Estimates, from a fitted model

Columns: ML-estimated band gap E_g [electron volts]; ML-estimated bulk modulus [GPa]; ML-estimated enthalpy of formation from the elements [eV per atom]
K2PtC4N4O2 (space group P21/c) | 3.71 15.7 -0.53
InSiS3 | 2.43 36.0 -0.77
K2SnHgS4 | 2.69 22.1 -0.9
Be0.03Cd0.97P4 | 1.08 61 -0.14
Al0.7B0.3N | 5.95 228 -1.5
Cs2VAgSe4 | 1.41 16.8 -0.9
NiBr1.92Cl0.08 (space group R-3m, no. 166) | 2.82 20.8 -0.74
Zn0.72Ni0.28O | 3.44 171 -1.6
AgBi7S11 | 0.88 47.1 -0.31
CsBaBr3 | 6.43 17.6 -2.4
Rb1.55K0.45NiO2 | 2.44 29.5 -1.4
Na2Hg3(GeSe4)2 | 2.02 25.7 -0.51
Na0.98Li0.02PrO2 | 4.55 85 -2.9
Cu6Ge5.99Si0.01O24H12 | 3.70 60 -1.4
Cs3Ge4Ag | 1.34 17.0 -0.29
Cr6In32S21 | 0.82 41.5 -0.50
NaTeO2 | 2.97 40.3 -1.5
Cr2FeNaO8 | 1.54 42.1 -1.8
Mg0.86Mn0.14SiN2 | 4.27 181 -1.4
LiCd2BS4 | 3.18 60 -0.9
YAsSe3 | 1.23 37.4 -1.1
Al1.92In0.08Se3 | 3.05 40.6 -1.1
Fe0.25V1.75O3 | 0.66 194 -2.5
Cu2BeGe0.67Sn0.33Se4 | 1.43 71 -0.47